Predictions of a model fitted to DFT (not first-principles results)

NiTaTe2 (No. 53)
functional: ML-r2SCAN+rVV10
highest plasma frequency ωp in any direction: 3.1 eV